Machine-learning estimates, not calculations

## h-BN, N on B's site next to Zn on B's site
estimated HSE06 results
remark: shallow levels aren't counted
(0/1+) thermodynamic transition level above the valence band edge: 1.55 eV

## Ge in Fd-3m, Ru migration by the interstitial mechanism, diamond-cubic, charge 0
ML-estimated r2SCAN results
migration barrier: 0.71 eV

## 2H-WSe2, copper-potassium pair (Cu_{i}–K_{i})
ML-predicted HSE06 results
binding energy E_b for Cu_{i}^0 + K_{i}^1+ ⇌ (Cu_{i}–K_{i})^1+ (isolated defects minus complex): 0.01 eV

## In2O3 in Ia-3, C migration by the interstitial mechanism, bixbyite, charge +4
estimated r2SCAN results
migration barrier: 1.7 eV

## monoclinic ZrO2 in P21/c, interstitial N next to interstitial Zr
ML-predicted HSE06 results
binding energy E_b for Fermi level at the conduction band minimum (isolated defects minus complex): 0.64 eV

## rutile GeO2, phosphorus-titanium pair (P_{O}–Ti_{Ge})
surrogate HSE06 results
remark: shallow levels aren't counted
(0/1+) thermodynamic transition level above the valence band edge: 1.62 eV

## 4H-SiC, zinc–vacancy pair moving on the carbon sublattice, net charge 0
ML-predicted r2SCAN results
migration barrier: 3.95 eV

## β-Si3N4, yttrium-vacancy pair (Y_{Si}–V_{N})
ML-HSE06 results
remark: shallow levels aren't counted
(2-/1-) thermodynamic transition level above the valence band edge: 3.9 eV

## wurtzite AlN in P6_3mc, calcium-cadmium pair (Ca_{Al}–Cd_{Al})
ML-HSE06 results
remark: shallow levels aren't counted
(1-/0) thermodynamic transition level above the valence band edge: 0.93 eV

## 2H-MoS2, fluorine-selenium pair (F_{S}–Se_{S})
estimated HSE06 results
binding energy E_b for Fermi level at the valence band maximum (isolated defects minus complex): 0.03 eV

## alpha-quartz SiO2 in P3221, Te on O's site next to interstitial H
surrogate HSE06 results
remark: shallow levels aren't counted
(2+/3+) thermodynamic transition level above the valence band edge: 0.25 eV

## BAs in F-43m, Ge migration by the vacancy mechanism, zinc-blende, on B's site, paired with a vacancy of B, charge 0
surrogate HSE06 results
migration barrier: 4 eV